Ac3SiSe2 (space group Immm) | ML-r2SCAN | phonon-limited resistivity at 300 K 26.4 μΩ cm
Zr15Tl6Pd10Pb4C15 (space group C2/m) | ML-PBEsol | phonon-limited resistivity at 300 K 30.7 μΩ cm
Mg6ZrZn4Pt2 (space group P-4) | ML-PBEsol with spin–orbit coupling | phonon-limited resistivity at 300 K 33.1 μΩ cm
Y4AlSe2S (space group P2/m) | ML-r2SCAN | phonon-limited resistivity at 300 K 33.8 μΩ cm
CoBi2 (space group C2/m) | ML-PBEsol with spin–orbit coupling | phonon-limited resistivity at 300 K 62 μΩ cm
YScNb2Ge2 (space group P4mm) | ML-r2SCAN | phonon-limited resistivity at 300 K 33.9 μΩ cm
Zr2B2C (space group P-6m2) | ML-r2SCAN | phonon-limited resistivity at 300 K 11.3 μΩ cm
Ba3Pt2 (space group I-43d) | ML-r2SCAN | phonon-limited resistivity at 300 K 99 μΩ cm
Sc4InTe (space group Pnma) | ML-r2SCAN | phonon-limited resistivity at 300 K 108 μΩ cm
Nb10Cr7 (space group P-31m) | ML-r2SCAN | phonon-limited resistivity at 300 K 48 μΩ cm
RbZnBi (space group C2/m) | ML-r2SCAN | phonon-limited resistivity at 300 K 86 μΩ cm
Sc2Sb (space group Cm) | ML-r2SCAN | phonon-limited resistivity at 300 K 90 μΩ cm
Y6B (space group Cmcm) | ML-r2SCAN | phonon-limited resistivity at 300 K 170 μΩ cm
MgNb35N18 (space group Cm) | ML-r2SCAN | phonon-limited resistivity at 300 K 56 μΩ cm
ScCuNi (space group Pnma) | ML-r2SCAN | phonon-limited resistivity at 300 K 19.5 μΩ cm
TiTaS2 (space group P-6m2) | ML-r2SCAN | phonon-limited resistivity at 300 K 37.5 μΩ cm
TaMn5Si4 (space group Cm) | ML-r2SCAN | phonon-limited resistivity at 300 K 121 μΩ cm
Y13Sc5As6P12 (space group Fmmm) | ML-r2SCAN | phonon-limited resistivity at 300 K 40.8 μΩ cm
ZrTe4 (space group P4/mcc) | ML-r2SCAN | phonon-limited resistivity at 300 K 84 μΩ cm
Mg3Sn2Au5 (space group P-3) | ML-r2SCAN | phonon-limited resistivity at 300 K 20.4 μΩ cm
Mg3AgZn (space group Cmcm) | ML-r2SCAN | phonon-limited resistivity at 300 K 6.2 μΩ cm
FeBeSi2 (space group I-4m2) | ML-PBEsol | phonon-limited resistivity at 300 K 30.2 μΩ cm
SmGaGeSe (space group Cmmm) | ML-r2SCAN | phonon-limited resistivity at 300 K 50 μΩ cm
LaNi3Al9 (space group R32) | ML-r2SCAN | phonon-limited resistivity at 300 K 14.4 μΩ cm